Values estimated by a neural network for possibly hypothetical materials (not calculations)

We ran ML-DFT-r2SCAN on Y₈AgGa₂ in C2/m and found that its lowest volume plasmon energy Ep is 12 eV.
We ran ML-DFT-r2SCAN on Li₃Y₃InSe₃N₂ in C2/m and found that its lowest volume plasmon energy Ep is 10 eV.